Machine-learning estimates, not calculations

With ML-estimated r2SCAN+rVV10, we obtain for CaCrO₄(100) grown on LiI(111) a work of separation of 0.4 J/m².
With ML-estimated r2SCAN+rVV10, we obtain for MnPd(001) grown on ScRh₃(110) a work of separation of 4.66 J/m².
Calculations on Ba₃SnO(100) grown on TaIr₃(100) with ML-estimated r2SCAN+rVV10 yield a work of separation of 2.79 J/m².
With ML-estimated r2SCAN+rVV10, we obtain for Pm-3m Sc3InN(110) on R-3m KLaO2(0001) (remark: this method failed a lab check: work of separation) a work of separation of 0.47 J/m².
With ML-estimated r2SCAN+rVV10, we obtain for Pm-3n Mo3Si(100) on P42/mnm MoO2(100) a work of separation of 2.89 J/m².
Calculations on Fd-3m LaPt2(111) on C2/c Pd5B2(100) with ML-estimated r2SCAN+rVV10 yield a work of separation of 3.52 J/m².
Calculations on trigonal GeO₂(101̄1) grown on LuNbO₄(010) with ML-estimated r2SCAN+rVV10 yield a work of separation of 1.27 J/m².
Calculations on P63/mmc Ti2GaN(0001) on Fd-3m Mg2GeO4(111) with ML-estimated r2SCAN+rVV10 (remark: this method failed a lab check: work of separation) yield a work of separation of 4.69 J/m².
With ML-estimated r2SCAN+rVV10, we obtain for Lu(0001) grown on ScAl₃C₃(0001) (remark: this method failed a lab check: work of separation) a work of separation of 2.79 J/m².
With ML-estimated r2SCAN+rVV10, we obtain for KSmS₂(0001) grown on Ge₂As₂Te₅(0001) a work of separation of 0.29 J/m².
Calculations on RuAl(110) grown on YSb(100) with ML-estimated r2SCAN+rVV10 yield a work of separation of 2.31 J/m².
Calculations on TiH₂(101) grown on hexagonal GaN(0001)A with ML-estimated r2SCAN+rVV10 (remark: this method failed a lab check: work of separation) yield a work of separation of 3.05 J/m².
Calculations on a Sc(0001) coating on corundum-type In₂O₃(112̄0) with ML-estimated r2SCAN+rVV10 (remark: this method failed a lab check: a work of adhesion's change between two substrates) yield a work of separation of 5.75 J/m².
With ML-estimated r2SCAN+rVV10, we obtain for Au(111) grown on P₂O₅(100) (remark: this method failed a lab check: work of separation) a work of separation of 0.2 J/m².
Calculations on PrCuS₂(001) grown on AgScO₂(112̄0) with ML-estimated r2SCAN+rVV10 yield a work of separation of 0.84 J/m².
With ML-estimated r2SCAN+rVV10, we obtain for Fd-3m NdMg2(110) on Cmce LaOS(201) (remark: this method failed a lab check: work of separation) a work of separation of 2.06 J/m².
Calculations on Ra(110) grown on CuCrO₂(112̄0) with ML-estimated r2SCAN+rVV10 (remark: this method failed a lab check: work of separation) yield a work of separation of 1.85 J/m².
Calculations on Ta₃Al₂C(100) grown on Hf(101̄0) with ML-estimated r2SCAN+rVV10 yield a work of separation of 4.62 J/m².
With ML-estimated r2SCAN+rVV10, we obtain for CoSn(202̄1) grown on Nb₂AlC(0001) a work of separation of 4.12 J/m².
With ML-estimated r2SCAN+rVV10, we obtain for PtIn₂(110) grown on Pd₁₆S₇(110) a work of separation of 2.53 J/m².
Calculations on NbRh₃(100) grown on MgF₂(101) with ML-estimated r2SCAN+rVV10 (remark: this method failed a lab check: work of separation) yield a work of separation of 0.81 J/m².
With ML-estimated r2SCAN+rVV10, we obtain for Ta₂GaC(0001) grown on TmTl(110) a work of separation of 3.17 J/m².
With ML-estimated r2SCAN+rVV10, we obtain for CsHgF₃(110) grown on Rb₂CaH₄(001) a work of separation of 0.33 J/m².
With ML-estimated r2SCAN+rVV10, we obtain for Cmcm SrSn(010) on P4/mbm Mo3B2(100) a work of separation of 1.9 J/m².